Surrogate-model predictions

With ML-r2SCAN+rVV10, we obtain for a Tm (0001)/In (001) stack a work per unit area to separate the interface into two free surfaces of 2.41 J m⁻².

Calculations on a Ta₅B₆ (111)/PtGe₂ (110) stack with ML-r2SCAN+rVV10 yield a work per unit area to separate the interface into two free surfaces of 2.79 J m⁻².

Calculations on P63/mmc Ti3SiC2(0001) on Pca21 ZrO2(110) with ML-r2SCAN+rVV10 (remark: this method failed a lab check: work of separation) yield a work per unit area to separate the interface into two free surfaces of 2.83 J m⁻².

Calculations on a MgAl₂O₄ (100)/FeP₂ (101) stack with ML-r2SCAN+rVV10 yield a work per unit area to separate the interface into two free surfaces of 1.74 J m⁻².

Calculations on an Ag₃Sn (100)/Pt₂Si₃ (0001) stack with ML-r2SCAN+rVV10 yield a work per unit area to separate the interface into two free surfaces of 1.9 J m⁻².

With ML-r2SCAN+rVV10, we obtain for a CuS₂ (110)/orthorhombic CsPbBr₃ (010) stack (remark: this method failed a lab check: work of separation) a work per unit area to separate the interface into two free surfaces of 0.32 J m⁻².

Calculations on CuZn (110) in contact with VC (110) with ML-r2SCAN+rVV10 (remark: this method has passed no lab check, and failed one on pairs that react) yield a reversible work per unit area to separate the interface into two free surfaces of 3.38 J m⁻².

Calculations on a VNi₃ (112)/NbGe₂ (0001) stack with ML-r2SCAN+rVV10 yield a work per unit area to separate the interface into two free surfaces of 4.42 J m⁻².

Calculations on a Ni₃Se₂ (011̄2)/InAs (100) stack with ML-r2SCAN+rVV10 (remark: this method failed a lab check: work of separation) yield a work per unit area to separate the interface into two free surfaces of 1.61 J m⁻².

Calculations on a PbS (100)/BiF₃ (100) stack with ML-r2SCAN+rVV10 yield a work per unit area to separate the interface into two free surfaces of 0.5 J m⁻².

Calculations on P63/mmc Ti(0001) on I4/mcm Fe2B(001) with ML-r2SCAN+rVV10 yield a work per unit area to separate the interface into two free surfaces of 5.48 J m⁻².

With ML-r2SCAN+rVV10, we obtain for a BaSnF₆ (112̄0)/Cd₂GeAs₄ (100) stack a work per unit area to separate the interface into two free surfaces of 0.34 J m⁻².

With ML-r2SCAN+rVV10, we obtain for a Ta₂N (0001)/Ti₃O (0001) stack a work per unit area to separate the interface into two free surfaces of 7.18 J m⁻².

With ML-r2SCAN+rVV10, we obtain for a FeNi₃ (110)/Cr₂AlC (101̄0) stack a work per unit area to separate the interface into two free surfaces of 2.72 J m⁻².

With ML-r2SCAN+rVV10, we obtain for a TaO₂ (110)/MgTe₂O₅ (010) stack (remark: this method failed a lab check: work of separation) a work per unit area to separate the interface into two free surfaces of 1.47 J m⁻².

Calculations on a Ba₂Nb₅O₉ (001)/Ir₃Ge₇ (100) stack with ML-r2SCAN+rVV10 yield a work per unit area to separate the interface into two free surfaces of 1.42 J m⁻².